Compound, Space group, System, Theory, Remark, Result
CaPbS3, C2/m, -, ML-r2SCAN+rVV10, -, m_h 0.99 mₑ
monoclinic PbSe₂O₅, "P2₁/c, no. 14", "Tl_Pb center, in the growth that favours it most", ML-r2SCAN with HSE06 band edges, further charges may be stable, defect formation enthalpy with the Fermi energy at midgap 0.04 eV
a-Zr₂₅Si₅₃B₂₂, -, -, ML-r2SCAN, a learned potential made the glass, mass density 4.81 g/cc
YZn2S, P4/nmm, -, ML-r2SCAN, -, E_form -1.03 eV per atom
1L GaSe supported on Ga(010), -, -, ML-r2SCAN+rVV10, -, ideal work of separation (unrelaxed) 0.27 J m⁻²
Ga2Po3, Cc, -, ML-r2SCAN, -, "average lattice thermal conductivity κ_L at 300 K without isotope scattering (Boltzmann transport equation, r2SCAN) 1.80 W m⁻¹ K⁻¹"
monoclinic YTa(PO₄)₂(SO₄), "Cc, no. 9", -, ML-r2SCAN0, without LO-TO splitting, highest optical phonon frequency at Γ 1378 1/cm
monoclinic Zr₃Cd₃Ni₂Pt₆Au₃(111) surface, "P2/m, no. 10", -, an ML model of the study of adsorption in HSE06+D4 (starting from r2SCAN's structures), -, H₂O adsorption energy (HSE06+D4) -1.03 eV
tetragonal SbP₃N₆, "I4̄, no. 82", -, ML-r2SCAN, without LO-TO splitting, highest optical phonon frequency at Γ 1267 1/cm
"MgS/In₀.₃₁₂₅Al₀.₆₈₇₅As₀.₆₂₅P₀.₃₇₅ interface, strained to Al₀.₂₅Ga₀.₇₅As (001)", -, -, ML-HSE06 + SOC, this method failed a lab check, band offset CBM(In₀.₃₁₂₅Al₀.₆₈₇₅As₀.₆₂₅P₀.₃₇₅) − CBM(MgS) -0.26 eV
trigonal BiLa₃Se₆, "P3, no. 143", Se_Bi center, ML-r2SCAN+rVV10 with HSE06 band edges, further charges may be stable, (1+/0) level relative to the valence band maximum 0.62 eV
orthorhombic GaReO₅, "P2₁2₁2₁, no. 19", -, ML-G0W0 with spin-orbit coupling, -, predicted band gap 5.77 eV